Ca2Nb2O7 (No. 12), native Nb interstitial, under the most favorable growth conditions for the defect; ML-r²SCAN with HSE06 band edges (remark: further charges may be stable); midgap formation energy: 1.23 eV
Ba2N8Si5 (No. 31), B interstitial; an ML model of the study of a defect (r²SCAN, against HSE06's band edges) (remark: further charges may be stable); defect formation energy at mid-gap under the most favorable growth conditions: 3.47 eV
LaO6PaSr2 (No. 14), Cu dopant on a Sr site, under the most favorable growth conditions for the defect; ML-r²SCAN with HSE06 band edges (remark: further charges may be stable); midgap formation energy: 1.41 eV
MoO4Sr (No. 88), native Sr interstitial, under the most favorable growth conditions for the defect; ML-r²SCAN with HSE06 band edges (remark: further charges may be stable); midgap formation energy: 1.93 eV
MoSe6W2 (No. 187), Nb dopant on a W site, under the most favorable growth conditions for the defect; ML-r²SCAN+rVV10 with HSE06 band edges (remark: further charges may be stable); midgap formation energy: -0.39 eV
Ba3S5Si (No. 62), Cl dopant on a S site; an ML model of the study of a defect (r²SCAN+rVV10, against HSE06's band edges) (remark: further charges may be stable); defect formation energy at mid-gap under the most favorable growth conditions: 0.50 eV
GaGeNSr2 (No. 11), Li dopant on a Sr site, under the most favorable growth conditions for the defect; ML-r²SCAN with HSE06 band edges (remark: further charges may be stable); midgap formation energy: 1.30 eV
Al2BiP (I-42d), interstitial H; an ML model of the study of a defect (r²SCAN+rVV10, against HSE06's band edges) (remark: further charges may be stable); defect formation energy at mid-gap under the most favorable growth conditions: 1.52 eV